Surrogate-model predictions

Crystal  Method  W_sep [J/m2]
R-3c LaCuO3(11-20) on P63/mmc Ti2AlN(0001)  surrogate r2SCAN+rVV10  7.42
P6₃/mcm Sc₅Ge₃(101̄0)/Fm3̄m Cu(110) stack  surrogate r2SCAN+rVV10  2.94